1. La2Au4GaSb3 in P-4m2: ML-DFT-r2SCAN ε<sub>2</sub> at 1.5 eV excluding the intraband (Drude) term 24.5